Properties predicted by machine learning for real and hypothetical materials (not first-principles results).

With ML-r²SCAN, we obtain for Sr2Zn2Ga [No. 11] an ε″ (interband, 1 eV) of 31.0. Calculations on Ca4SnS3 [No. 59] with ML-r²SCAN+rVV10 yield an ε″ (interband, 1 eV) of 2.69. Calculations on Ba2Cu2Si [No. 166] with ML-r²SCAN+rVV10 yield an ε″ (interband, 1 eV) of 20.5. With ML-r²SCAN, we obtain for ThRu2Ge2 [No. 139] an ε″ (interband, 1 eV) of 14.7. With ML-r²SCAN, we obtain for Ni2PtAl3 [No. 123] an ε″ (interband, 1 eV) of 7.4. With ML-r²SCAN, we obtain for Sc2SrZn [Fm-3m] an ε″ (interband, 1 eV) of 27.2. With ML-r²SCAN, we obtain for TiHf2AgN [P4/mmm] an ε″ (interband, 1 eV) of 23.8. Calculations on Y3BiSe2 [No. 71] with ML-r²SCAN+rVV10 yield an ε″ (interband, 1 eV) of 6.3. With ML-r²SCAN, we obtain for Ru6TiAl4 [No. 187] an ε″ (interband, 1 eV) of 43.9. With ML-r²SCAN, we obtain for Y3CoIn3Rh2 [No. 189] an ε″ (interband, 1 eV) of 36.6. With ML-r²SCAN, we obtain for Y2ZnCu2Se6 [No. 11] an ε″ (interband, 1 eV) of 5.21. Calculations on MgPt2Bi2 [No. 11] with ML-r²SCAN+rVV10 yield an ε″ (interband, 1 eV) of 36.7. With ML-r²SCAN, we obtain for Sr2CuIrN2 [No. 123] an ε″ (interband, 1 eV) of 6.7. Calculations on CeMg2Al9 [No. 166] with ML-r²SCAN yield an ε″ (interband, 1 eV) of 74. With ML-r²SCAN+rVV10, we obtain for Ba4RhFe2In [No. 187] an ε″ (interband, 1 eV) of 21.7. With ML-r²SCAN, we obtain for Y6In3CoTc3Ir4 [Cmm2] an ε″ (interband, 1 eV) of 38.9. Calculations on Y3Au4Ga7 [C2/m] with ML-r²SCAN yield an ε″ (interband, 1 eV) of 48.3. Calculations on Sr2CaSbSe4 [P4mm] with ML-r²SCAN+rVV10 yield an ε″ (interband, 1 eV) of 0.64. With ML-r²SCAN, we obtain for Ca2Ir3AgGe4 [P-4m2] an ε″ (interband, 1 eV) of 46.4. Calculations on La3IrRh2Sn3 [No. 189] with ML-r²SCAN yield an ε″ (interband, 1 eV) of 17.7. Calculations on Ti13Sn8N7 [No. 166] with ML-r²SCAN yield an ε″ (interband, 1 eV) of 33.3. Calculations on BiGaCuP2 [No. 119] with ML-r²SCAN yield an ε″ (interband, 1 eV) of 11.8. Calculations on La4ZnIn [P4/mmm] with ML-r²SCAN+rVV10 yield an ε″ (interband, 1 eV) of 38.2. With ML-r²SCAN, we obtain for YPd3Ag2 [Cmmm] an ε″ (interband, 1 eV) of 23.5. With ML-r²SCAN, we obtain for Ba3Ta2Mg2N4 [No. 139] an ε″ (interband, 1 eV) of 14.1. Calculations on cubic Laves phase YPt2 with ML-r²SCAN yield an ε″ (interband, 1 eV) of 39.9. With ML-r²SCAN, we obtain for La2Ir4SnTi3 [P4mm] an ε″ (interband, 1 eV) of 30.1. With ML-r²SCAN, we obtain for Co2PtSi2 [No. 25] an ε″ (interband, 1 eV) of 26.9. Calculations on Ba5InNiRh3Au3 [No. 157] with ML-r²SCAN yield an ε″ (interband, 1 eV) of 21.1. With ML-r²SCAN+rVV10, we obtain for Eu3TaSb3O [No. 119] an ε″ (interband, 1 eV) of 8.1. With ML-r²SCAN, we obtain for SrLaNb2 [Amm2] an ε″ (interband, 1 eV) of 36.3. With ML-r²SCAN, we obtain for PtZrIrPd [No. 216] an ε″ (interband, 1 eV) of 35.6.